# Neural-network predictions for materials that may not exist (not first-principles results)

amorphous N80B11Ni9; ML-r2SCAN (remark: a learned potential made the glass; the modulus is about 15% above a fully relaxed glass's); E-modulus 49.3 GPa
melt-quenched amorphous 71.8GeO$_2$-28.2Al$_2$O$_3$ (mol%); ML-r2SCAN+rVV10 (remark: a learned potential made the glass); E-modulus 89 GPa
melt-quenched amorphous Ge$_{56}$As$_{15}$Se$_{29}$; ML-r2SCAN+rVV10 (remark: a learned potential made the glass); E-modulus 45.3 GPa
melt-quenched amorphous Ba$_{27}$In$_{14}$As$_{10}$Te$_{49}$; ML-r2SCAN+rVV10 (remark: a learned potential made the glass); E-modulus 26.2 GPa
melt-quenched amorphous 31.2Ga$_2$O$_3$-28.8B$_2$O$_3$-40SiO$_2$ (mol%); ML-r2SCAN+rVV10 (remark: a learned potential made the glass); E-modulus 57 GPa
amorphous Nb62Hf24Bi14 oxide; ML-r2SCAN+rVV10 (remark: a learned potential made the glass); E-modulus 79 GPa
amorphous Si52Hf39Zr9 oxynitride with 30% N; ML-r2SCAN+rVV10 (remark: a learned potential made the glass); E-modulus 129 GPa
melt-quenched amorphous 46.1SiO$_2$-21.2B$_2$O$_3$-32.7GeO$_2$ (mol%); ML-r2SCAN+rVV10 (remark: a learned potential made the glass); E-modulus 43.2 GPa
melt-quenched amorphous 51.8Ta$_2$O$_5$-23.7Al$_2$O$_3$-17.5HfO$_2$-7SiO$_2$ (mol%); ML-r2SCAN+rVV10 (remark: a learned potential made the glass); E-modulus 101 GPa
amorphous In27Zn25Mg25S23 oxide; ML-r2SCAN+rVV10 (remark: a learned potential made the glass); E-modulus 87 GPa
a-Fe$_{85}$Zr$_{12}$Nb$_3$; ML-r2SCAN (remark: a learned potential made the glass; the modulus is about 15% above a fully relaxed glass's); E-modulus 129 GPa
melt-quenched amorphous Ge$_{64}$Ga$_{11}$Te$_{25}$; ML-r2SCAN+rVV10 (remark: a learned potential made the glass); E-modulus 57 GPa